Task: estimate the ML-r2SCAN result for ScFe2Rh3 (P-3m1, no. 164).
Answer: resistivity times mean free path along best axis 17.1 ×10⁻¹⁶ Ω m²

Q: What does ML-r2SCAN give for V2AuGa2 (Cmmm)?
A: The resistivity times mean free path along best axis is 12.6 ×10⁻¹⁶ Ω m².

Q: What does ML-r2SCAN give for YZn2Ge (P4/mmm, no. 123)?
A: The resistivity times mean free path along best axis is 12.1 ×10⁻¹⁶ Ω m².

Q: What does ML-r2SCAN give for Mn6Mg5Ge (Cmmm, no. 65)?
A: The resistivity times mean free path along best axis is 18.6 ×10⁻¹⁶ Ω m².

Task: estimate the ML-r2SCAN result for Ba3Mn4Hg2As4 (P-3m1, no. 164).
Answer: resistivity times mean free path along best axis 51.8 ×10⁻¹⁶ Ω m²

Task: estimate the ML-r2SCAN+rVV10 result for NaMn2Te4S2 (P3m1, no. 156).
Answer: resistivity times mean free path along best axis 27.7 ×10⁻¹⁶ Ω m²

Task: estimate the ML-r2SCAN result for LaZn5Ga7 (Imm2).
Answer: resistivity times mean free path along best axis 10.9 ×10⁻¹⁶ Ω m²

Q: What does ML-r2SCAN give for Sc5Ir4Cu (P4/mmm, no. 123)?
A: The resistivity times mean free path along best axis is 18.4 ×10⁻¹⁶ Ω m².

Task: estimate the ML-r2SCAN result for Mg12Al2Cd6Ga3Ge (Pmm2, no. 25).
Answer: resistivity times mean free path along best axis 13.3 ×10⁻¹⁶ Ω m²

Q: What does ML-r2SCAN give for Y3Zr4Ge2 (P-62m)?
A: The resistivity times mean free path along best axis is 20.6 ×10⁻¹⁶ Ω m².

Task: estimate the ML-r2SCAN+rVV10 result for Ga6Bi2SbF24 (Immm, no. 71).
Answer: resistivity times mean free path along best axis 38.2 ×10⁻¹⁶ Ω m²

Q: What does ML-r2SCAN give for LaIrPdSi2 (P4/nmm, no. 129)?
A: The resistivity times mean free path along best axis is 11.4 ×10⁻¹⁶ Ω m².

Q: What does ML-r2SCAN give for Sr2Ag4Al3 (Cmce, no. 64)?
A: The resistivity times mean free path along best axis is 17.7 ×10⁻¹⁶ Ω m².

Q: What does ML-r2SCAN give for VW8In (I4/mmm, no. 139)?
A: The resistivity times mean free path along best axis is 14.3 ×10⁻¹⁶ Ω m².

Task: estimate the ML-r2SCAN result for Pd14NbIr (Cmmm, no. 65).
Answer: resistivity times mean free path along best axis 8.9 ×10⁻¹⁶ Ω m²

Q: What does ML-r2SCAN give for Ba4AgGe2C4 (P-31m)?
A: The resistivity times mean free path along best axis is 24.7 ×10⁻¹⁶ Ω m².